Estimated by a model fitted to DFT

| formula | method | remark | result |
|---|---|---|---|
| Ag(111)/Co-terminated CoSi(111) (FeSi type) stack | ML-predicted r²SCAN+rVV10 | this method has passed no lab check, and failed one on pairs that react | interfacial cleavage energy 2.14 J m⁻² |
| tetragonal Ta₂B(101) on cubic Ag(111) | ML-predicted r²SCAN+rVV10 | - | work of separation (WoS) 2.73 J m⁻² |
| Pd(001)/WSi₂(110) (molybdenum disilicide type) stack | ML-predicted r²SCAN+rVV10 | this method has passed no lab check, and failed one on pairs that react | interfacial cleavage energy 4.37 J m⁻² |
| cubic PdSb₂(100) on tetragonal MnGa(001) | ML-predicted r²SCAN+rVV10 | - | work of separation (WoS) 2.36 J m⁻² |
| tetragonal TaTe₄(100) on cubic CoAl(111) | ML-predicted r²SCAN+rVV10 | - | work of separation (WoS) 2.27 J m⁻² |
| monoclinic Pd₅B₂(100) on cubic K₂Te(111) | ML-predicted r²SCAN+rVV10 | this method failed a lab check: work of separation | work of separation (WoS) 0.93 J m⁻² |
| cubic NbRuSb(110) on orthorhombic Gd₃NbO₇(100) | ML-predicted r²SCAN+rVV10 | - | work of separation (WoS) 1.65 J m⁻² |
| monoclinic TaS₃(10-1) on orthorhombic Nb₂B₃(010) | ML-predicted r²SCAN+rVV10 | - | work of separation (WoS) 2.49 J m⁻² |
| orthorhombic TiB(101) on cubic Nb₃Ge(111) | ML-predicted r²SCAN+rVV10 | - | work of separation (WoS) 4.85 J m⁻² |
| cubic BaZrO₃(100) on orthorhombic PdP₂O₆(010) | ML-predicted r²SCAN+rVV10 | - | work of separation (WoS) 0.78 J m⁻² |
| hexagonal HfB₂(11-20) on orthorhombic MoO₃(100) | ML-predicted r²SCAN+rVV10 | this method failed a lab check: work of separation | work of separation (WoS) 2.84 J m⁻² |
| cubic ZrRu(100) on tetragonal CuMnAs(001) | ML-predicted r²SCAN+rVV10 | - | work of separation (WoS) 3.81 J m⁻² |
| cubic Sc₄C₃(110) on cubic Cs₂SnCl₆(110) | ML-predicted r²SCAN+rVV10 | - | work of separation (WoS) 1.6 J m⁻² |
| monoclinic NdB₃O₆(10-1) on orthorhombic BiInO₃(110) | ML-predicted r²SCAN+rVV10 | - | work of separation (WoS) 1.1 J m⁻² |
| hexagonal BN(0001) on tetragonal BaTe₂(100) | ML-predicted r²SCAN+rVV10 | - | work of separation (WoS) 0.27 J m⁻² |
| hexagonal WN(10-10) on cubic Ge(111) | ML-predicted r²SCAN+rVV10 | this method failed a lab check: work of separation | work of separation (WoS) 1.42 J m⁻² |
| cubic Fe₃O₄(100) on orthorhombic In₄Se₃(010) | ML-predicted r²SCAN+rVV10 | this method failed a lab check: work of separation | work of separation (WoS) 0.55 J m⁻² |
| cubic ScSe(100) on hexagonal WC(10-10) | ML-predicted r²SCAN+rVV10 | - | work of separation (WoS) 2.67 J m⁻² |
| Ag(001)/YAlO₃(010) (orthorhombic perovskite type) stack | ML-predicted r²SCAN+rVV10 | this method failed a lab check: a work of adhesion's change between two substrates | interfacial cleavage energy 1.41 J m⁻² |
| cubic K₃OI(100) on orthorhombic PdSe₂(001) | ML-predicted r²SCAN+rVV10 | - | work of separation (WoS) 0.76 J m⁻² |
| TaN(10-11) [P-6m2] on cubic ThN(110) | ML-predicted r²SCAN+rVV10 | - | work of separation (WoS) 2.6 J m⁻² |
| Tl(0001)/Nb₂O₅(111) (B-type pentoxide type) stack | ML-predicted r²SCAN+rVV10 | this method failed a lab check: a work of adhesion's change between two substrates | interfacial cleavage energy 0.51 J m⁻² |
| cubic Ca₃BiN(110) on cubic Ge(110) | ML-predicted r²SCAN+rVV10 | - | work of separation (WoS) 1.44 J m⁻² |
| Fm-3m TaN(100) on I4/mcm CoSn2(101) | ML-predicted r²SCAN+rVV10 | - | work of separation (WoS) 1.73 J m⁻² |